Properties predicted by machine learning for materials that may not exist (not calculations)

Q: What does ML-r2SCAN+U give for Cs₂AgFeO₃ [Cmme, orthorhombic]?
A: The m_h* (∥ c) is 6.5 m_e.

Q: What does ML-DFT (r2SCAN) give for LaLu₃Ti₄O₁₄ [R32, rhombohedral]?
A: The m_h* (∥ c) is 2.36 m_e.

Task: estimate the ML-DFT (r2SCAN) result for Sr₃Ga₂(SO₃)₆ [R3̄c, rhombohedral].
Answer: m_h* (∥ c) 19.3 m_e

Task: estimate the ML-r2SCAN+rVV10 result for Sr₅O₄(OH)₂ [C2/m, monoclinic].
Answer: m_h* (∥ c) 4.8 m_e